# Learned estimates of DFT results for known or invented materials

At the ML-r2SCAN+rVV10 level, monolayer HfSe$_{2}$ on a TaC (100) electrode shows a unrelaxed work of separation of 0.9 J/m².

At the ML-r2SCAN+rVV10 level, monolayer GaS on a Co (0001) electrode shows a unrelaxed work of separation of 0.9 J/m².